- CaGa$_6$Rh$_4$ (No. 187): ML-r2SCAN plasma frequency 4.32 eV